Surrogate-model predictions for known or invented materials (not simulated directly).

crystal; method; interface energy E_int [J/m^2]
Gd in contact with SiGe (110); ML-r2SCAN; -2.5
CuSe2 on c-BN(110); ML-r2SCAN; 3.2
LaGe in contact with AlN (101̄0); ML-r2SCAN; 1.6
RhO₂ in contact with AlGaSb₂ (001); ML-r2SCAN; -5.3
TaSi2 on GaN(10-10); ML-r2SCAN; 1.9
ScGa in contact with Ga₂AsSb (110); ML-r2SCAN; 0.0
ReO3 on GaN(000-1); ML-r2SCAN; -1.2
Rh₂Ge in contact with diamond (111); ML-r2SCAN; 3.7
TaRu in contact with 3C-SiC (110); ML-r2SCAN; 1.4
HfRh₃ in contact with H-terminated diamond (110); ML-r2SCAN; 1.1
TaB₂ in contact with GaN (0001̄); ML-r2SCAN; 0.1
Pt3In on GaN(10-10); ML-r2SCAN; 1.2
HfSi₂ in contact with BAs (001); ML-r2SCAN; 0.7
Yb in contact with AlP (110); ML-r2SCAN; -1.3
Sc₂Pt in contact with Si (001), with Sb segregation; ML-r2SCAN; 0.2
Cr₃Si in contact with c-BN (001); ML-r2SCAN; 4.4